Neural-network predictions for materials that may not exist (not calculations).

Na₃Sr₂PO₆ (space group Fddd) / ML-r²SCAN / G-modulus 42.0 GPa
cubic Fe(100)/hexagonal ScAl₃C₃(10-10) Schottky contact / ML-r2SCAN+rVV10 with HSE06 band edges (remark: this method failed a lab check) / Schottky barrier height for electrons 0.29 eV
MnGa₂Fe₆Ge₇ (space group P4/nmm), neutral vacant germanium site, Ge-rich growth conditions / ML-r²SCAN / E_form 0.63 eV
La₄Si₂PO₈Cl (space group P2₁) / ML-r2SCAN+rVV10 / ΔEf -3.33 eV per atom